Within an ML model of a learned potential, amorphous Si0.73Ta0.16Ti0.11O1.15N0.62 is found to have a density of 3.62 g/cm³.